Rough figures, taken from calculations and perturbed at random

approximate HSE06 run on monoclinic hafnium oxide, missing O atom paired with a missing O atom finished: acceptor level (-/0) above E_v = 4.64 eV